At the ML-HSE06 level, Cu₂NiTi₃O₈ (P4₃32) shows an electronic permittivity of 6.35.
At the ML-HSE06 level, Ac₃AlTcTeO₁₁ (C2/m) shows an electronic permittivity of 4.38.
At the ML-r²SCAN level, C11H11FN2OS (P-1) shows an electronic permittivity by r2SCAN of 2.95.
At the ML-HSE06+D3 level, Ac₃Sc₅O₁₂ (Ia3̄d) shows an electronic permittivity of 3.73.
At the ML-r²SCAN and r²SCAN+rVV10 level, Na₂SnHgSb₂Te₆ (C2/m) shows an electronic permittivity of 18.5.
According to ML-r²SCAN and r²SCAN+rVV10, Al₂Zn₁₀Te₆S₇ (Pmn2₁) has an electronic permittivity of 6.48.
At the ML-r²SCAN level, ordered Al₀.₈₇₅Ga₀.₁₂₅SnF₇ (P4/mmm) shows an electronic permittivity of 2.04.
According to ML-r²SCAN, CaTiTeO₆ (P3̄1c) has an electronic permittivity by r2SCAN of 3.82.
At the ML-HSE06 level, KCoO₂ (P4/nmm) shows an electronic permittivity of 3.67.
At the ML-r²SCAN and r²SCAN+rVV10 level, CsNaW₇Se₇S₈ (Cm) shows an electronic permittivity of 8.1.
At the ML-r²SCAN level, Na₂TiF₆ (P321) shows an electronic permittivity of 2.06.
At the ML-r²SCAN level, Li2ZnTi3O8 (R3) shows an electronic permittivity by r2SCAN of 4.86.